Output of a DFT surrogate (not calculations)

We ran ML-r2SCAN+U and HSE06 on orthorhombic FeY2SbO7 [Imma] and found that its refr. index is 2.05.
We ran ML-r2SCAN with spin–orbit coupling on monoclinic BiK3Cl6 [P2_1/c] and found that its spin splitting ΔE_VB is 0.00 meV.
When AgSbS2 [Fdd2] is calculated with ML-DFT (r2SCAN), the electron effective mass along [001] is 0.44 m_0.
When rhombohedral potassium acid fluoride (KHF2) [R-3m] (calculated at 300 K) is calculated with ML-DFT (r2SCAN), the median group velocity of heat-carrying phonons is 2.36 km s⁻¹.
We ran ML-hybrid DFT (HSE06) on orthorhombic ScCuCaTe3 [Cmce] and found that its predicted minimum direct band gap with spin-orbit coupling is 0.80 eV.
We ran ML-DFT (r2SCAN) on RhPt9Cu2 [P4/mmm] and found that its absorption cross section per unit volume of a small sphere in water from 400 to 700 nm is 11.7 μm²/μm³.
We ran ML-DFT (r2SCAN) on hexagonal HgHf2C [P6_3/mmc] and found that its predicted band gap with SOC is 0.00 eV.
When Cu2BeO3 [Pmmn] is calculated with ML-r2SCAN+U, the F_vib including zero-point energy at 1000 K is -180 meV/atom.
When carobbiite (potassium fluoride) is calculated with ML-DFT (r2SCAN), the I_IR of the strongest band is 294 km/mol.
We ran ML-DFT (r2SCAN) on monoclinic ZnCu2Ca8 [Cm] and found that its lowest plasma frequency ω_p is 2.20 eV.
When orthorhombic NiCoSbO4 [Imma] is calculated with ML-r2SCAN+U shifted to the HSE06 gap, the E_onset (direct absorption, α = 1/μm) is 2.69 eV.
When monoclinic IrMn2SrO6 [P2_1/c] is calculated with ML-r2SCAN shifted to the HSE06 gap, the coefficient of direct absorption for 589 nm light is 32.6 per μm.
We ran ML-r2SCAN, of the electrons alone, at long wavelengths on orthorhombic CdAg2SiTe4 [Pmn2_1] and found that its refr. index is 2.98.
We ran ML-DFT (r2SCAN) on tetragonal AuPd2Ga36Sc8Tb4 [I4/mmm] and found that its real relative permittivity (n² − k²) at 633 nm is -5.2.
When the GaAs/Al0.1875Ga0.8125As0.3125Sb0.6875 heterojunction on MgSe(110) is calculated with ML-HSE06 with spin–orbit coupling, the predicted E_g(second layer) is 0.87 eV.
We ran ML-DFT (r2SCAN) on rhombohedral Al3O7P [R3m] and found that its max. shear d coefficient is 6.6 pC/N.